Estimated by a model fitted to DFT

According to surrogate r2SCAN+rVV10, Fm-3m Al(100) on P63mc BeO(11-20) (remark: this method failed a lab check: work of separation) has a work of separation of 0.52 J/m².

According to surrogate r2SCAN+rVV10, a film of ZrW2(100) [Fd-3m] on Nb5N6(10-10) [P63/mcm] has a work of separation of 4.93 J/m².

At the surrogate r2SCAN+rVV10 level, a film of Co(100) [Fm-3m] on Fe2B(101) [I4/mcm] shows a work of separation of 4.7 J/m².

According to surrogate r2SCAN+rVV10, a film of WSi2(001) [I4/mmm] on KAs(001) [P212121] (remark: this method failed a lab check: work of separation) has a work of separation of 0.65 J/m².

At the surrogate r2SCAN+rVV10 level, a film of LaSe(100) [Fm-3m] on SnO2(100) [P42/mnm] (remark: this method failed a lab check: work of separation) shows a work of separation of 2.53 J/m².

At the surrogate r2SCAN+rVV10 level, a film of TaTe4(110) [P4/mcc] on KBr(100) [Fm-3m] (remark: this method failed a lab check: work of separation) shows a work of separation of 0.17 J/m².

At the surrogate r2SCAN+rVV10 level, a film of Hf2Si(101) [I4/mcm] on BaAgSb(0001) [P63/mmc] (remark: this method failed a lab check: work of separation) shows a work of separation of 0.99 J/m².

At the surrogate r2SCAN+rVV10 level, a film of Ba3GeO(010) [Pnma] on KF(100) [Fm-3m] shows a work of separation of 0.42 J/m².

According to surrogate r2SCAN+rVV10, a film of Cu2O(110) [Pn-3m] on Rb2Te(111) [Fm-3m] has a work of separation of 1.06 J/m².

At the surrogate r2SCAN+rVV10 level, a film of Zr3AlN(010) [Cmcm] on LaRh2(110) [Fd-3m] shows a work of separation of 4.07 J/m².

According to surrogate r2SCAN+rVV10, a film of Na(100) [Im-3m] on LaSF(001) [P4/nmm] (remark: this method failed a lab check: work of separation) has a work of separation of 0.63 J/m².

At the surrogate r2SCAN+rVV10 level, a film of Na(100) [Im-3m] on TiGe2(111) [Fddd] shows a work of separation of 1.02 J/m².

At the surrogate r2SCAN+rVV10 level, a film of HoTl(110) [Pm-3m] on Ti6O(10-10) [P-31c] shows a work of separation of 2.89 J/m².

At the surrogate r2SCAN+rVV10 level, a film of TiSi(110) [Pnma] on CaPtO3(110) [Cmcm] (remark: this method failed a lab check: work of separation) shows a work of separation of 4.58 J/m².

At the surrogate r2SCAN+rVV10 level, a film of TiSi2(001) [Cmcm] on W(110) [Im-3m] shows a work of separation of 4.41 J/m².

According to surrogate r2SCAN+rVV10, a film of AlInP2(100) [P-4m2] [zincblende (110)] on Sr3SiO(100) [Pnma] has a work of separation of 1.03 J/m².